Estimates for ideal, clean interfaces

* orthorhombic Li2PdO2(001)/zinc-blende zinc telluride (110) interface: ML-predicted r²SCAN+rVV10 work of separation 0.28 J/m²
* cubic ScPdSb(110)/monoclinic barium bismuthate (010) interface: ML-predicted r²SCAN+rVV10 work of separation 2.59 J/m²
* Im-3m Li(100) on R-3m NaHoS2(0001): ML-predicted r²SCAN+rVV10 (remark: this method failed a lab check: work of separation) work of separation 1.05 J/m²
* rhombohedral PdCoO2(0001)/cubic aluminum phosphide (100) interface: ML-predicted r²SCAN+rVV10 (remark: this method failed a lab check: work of separation) work of separation 3.64 J/m²
* half-Heusler YNiSb(100)/zinc-blende zinc telluride (110) interface: ML-predicted r²SCAN+rVV10 work of separation 0.94 J/m²
* orthorhombic iridium monosilicide (101)/tetragonal Ba2Nb5O9(001) interface: ML-predicted r²SCAN+rVV10 work of separation 1.73 J/m²
* fcc gold(111)/cubic zinc ferrite (110) interface: ML-predicted r²SCAN+rVV10 (remark: this method failed a lab check: work of separation) work of separation 1.06 J/m²
* Na(110) on TiAl-ended Ti3AlN(111) (antiperovskite structure): ML-predicted r²SCAN+rVV10 (remark: this method has passed no lab check, and failed one on pairs that react) work of separation 1.23 J/m²
* P42/mnm TaO2(100) on Pnma Ca2SiO4(100): ML-predicted r²SCAN+rVV10 (remark: this method failed a lab check: work of separation) work of separation 1.58 J/m²
* Pnma Sb2Se3(100) on Pnma PbBi2S4(001): ML-predicted r²SCAN+rVV10 work of separation 0.47 J/m²
* cubic MgPd(100)/tetragonal iron(II) fluoride (001) interface: ML-predicted r²SCAN+rVV10 (remark: this method failed a lab check: work of separation) work of separation 2.1 J/m²
* sillenite bismuth silicon oxide (100)/orthorhombic antiperovskite Sr3SiO(010) interface: ML-predicted r²SCAN+rVV10 work of separation 1.63 J/m²
* Pbam Ru5Si3(100) on Pm-3m CuAu3(100): ML-predicted r²SCAN+rVV10 work of separation 3.46 J/m²
* monoclinic tantalum diarsenide (20-1)/δ-NbN(100) interface: ML-predicted r²SCAN+rVV10 work of separation 1.64 J/m²
* hcp erbium(10-11)/tetragonal titanium trialuminide (101) interface: ML-predicted r²SCAN+rVV10 work of separation 2.92 J/m²
* tetragonal MnGa(001)/tetragonal magnesium silicon arsenide (001) interface: ML-predicted r²SCAN+rVV10 (remark: this method failed a lab check: work of separation) work of separation 2.46 J/m²
* trigonal Ti6O(0001)/C15 MgCu2(111) interface: ML-predicted r²SCAN+rVV10 work of separation 4.26 J/m²
* monoclinic zinc pyrovanadate (110)/monoclinic lanthanum niobate (22-1) interface: ML-predicted r²SCAN+rVV10 work of separation 1.65 J/m²
* rhombohedral sodium nitrate (0001)/cubic rubidium selenide (111) interface: ML-predicted r²SCAN+rVV10 work of separation 0.25 J/m²
* fcc gold(111)/orthorhombic barium iodide (001) interface: ML-predicted r²SCAN+rVV10 (remark: this method failed a lab check: work of separation) work of separation 0.54 J/m²
* Fm-3m Ir2P(100) on R-3c PrAlO3(01-12): ML-predicted r²SCAN+rVV10 (remark: this method failed a lab check: work of separation) work of separation 1.91 J/m²
* Pnma SrCaGe(001) on Pnnm CaBr2(100): ML-predicted r²SCAN+rVV10 work of separation 0.55 J/m²
* Pt3Sn(111) on Ta-ended TaN(10−11) (tungsten carbide structure): ML-predicted r²SCAN+rVV10 (remark: this method has passed no lab check, and failed one on pairs that react) work of separation 4.35 J/m²
* rhombohedral gallium fluoride (10-14)/trigonal germanium dioxide (01-11) interface: ML-predicted r²SCAN+rVV10 work of separation 1.4 J/m²
* Fd-3m LuRh2(111) on R-3c Ni3C(01-12): ML-predicted r²SCAN+rVV10 work of separation 4.49 J/m²
* hexagonal cobalt(0001)/tetragonal barium tritelluride (100) interface: ML-predicted r²SCAN+rVV10 (remark: this method failed a lab check: work of separation) work of separation 1.8 J/m²
* cubic lanthanum(100)/cubic Cu3Au(111) interface: ML-predicted r²SCAN+rVV10 work of separation 2.58 J/m²
* tetragonal CoGa3(111)/hexagonal zirconium diboride (10-11) interface: ML-predicted r²SCAN+rVV10 work of separation 2.66 J/m²
* Pm-3m Sc3InN(100) on R-3m Bi3Se4(0001): ML-predicted r²SCAN+rVV10 work of separation 2.68 J/m²
* molybdenum(110)/divanadium carbide (111) (ζ-Fe2N structure) interface: ML-predicted r²SCAN+rVV10 (remark: this method has passed no lab check, and failed one on pairs that react) work of separation 4.52 J/m²
* fcc platinum(100)/L12 ThRh3(100) interface: ML-predicted r²SCAN+rVV10 work of separation 4.63 J/m²
* P42/mnm RuO2(100) on Fd-3m MgCu2(111): ML-predicted r²SCAN+rVV10 work of separation 3.35 J/m²